Compound	Space group	Method	ε(0)
orthorhombic CdNb2O6 (cadmium metaniobate)	Pmn21	ML-r2SCANh	87
monoclinic As2LiO7Y	C2	ML-DFT (r2SCAN)	9
Sc3In9Ga4O24	R-3	ML-r2SCAN+U and HSE06	14
cubic Al4As3Sb	P-43m	ML-HSEsol	11
monoclinic Br2HgLi2S2Si	P21	ML-DFT (r2SCAN)	9
TlScW2O8	P-3m1	ML-DFT (r2SCAN)	11
cubic BiO7Sc3	P-43n	ML-DFT (r2SCAN)	27
tetragonal La10Se19	P42/n	ML-r2SCAN and r2SCAN+rVV10	22
monoclinic CdDy2O6Sn	P21/c	ML-hybrid DFT (HSE06)	20
orthorhombic Ca2Cd7Np2O15	Fddd	ML-DFT (r2SCAN)	16
ScSe2O4·3H2O	P-1	ML-r2SCAN and r2SCAN+rVV10	7
cubic AuInSe4Si	P213	ML-r2SCAN and r2SCAN+rVV10	11
Ba7Ta16TcO48	P3	ML-DFT (r2SCAN)	17
Ca2Fe22O33	P1	ML-r2SCAN+U and PBEsol+U	22
triclinic Ba2CN4Zr	P-1	ML-r2SCANh	19
CdZnO2	R3m	ML-DFT (r2SCAN)	12
SrCrSeO6	P-31c	ML-r2SCAN and HSE06	12
orthorhombic O6Pb2Ti	Pnnm	ML-r2SCAN+U, with HSE06's ε∞	31
monoclinic Ga3MgS7Y	P21	ML-DFT (r2SCAN)	11
BaCr2Cu3PbO9	P21	ML-r2SCAN+U and HSE06	17
triclinic HfMgO6V2	P1	ML-r2SCAN+U and HSE06	15
Mg15Be4Zn2S21	P3m1	ML-DFT (r2SCAN)	7
monoclinic Ac2K3Rh2Sc2Se12Tl3	C2/m	ML-r2SCAN+rVV10	23
orthorhombic Lu2O5Zr	Cmcm	ML-r2SCAN0	11
triclinic F7SrTa	P-1	ML-DFT (r2SCAN)	9
trigonal GeC (germanium carbide)	P3m1	ML-DFT (r2SCAN)	11
triclinic CuSb3Se5	P1	ML-r2SCAN and r2SCAN+rVV10	47
triclinic Al2Cs2O9P2	P-1	ML-DFT (r2SCAN)	5.9
Dy2SnGe3O10	C2221	ML-DFT (r2SCAN)	18
triclinic Ag7Al7GeO7P2Se13	P-1	ML-DFT (r2SCAN)	10
rhombohedral CsSmTe2	R-3m	ML-r2SCAN and r2SCAN+rVV10	12
orthorhombic Cl2Gd3I24K3Na6	Pnma	ML-r2SCAN+rVV10	9